Machine-learning estimates, not calculations

Task: estimate the estimated HSE06 result for a complex of Ag in place of one Zr atom and Ga in place of one Zr atom in monoclinic ZrO2.
Answer: charge-conserving binding energy for Ag_Zr(+1) + Ga_Zr(0) → Ag_Zr–Ga_Zr(+1) 1.07 eV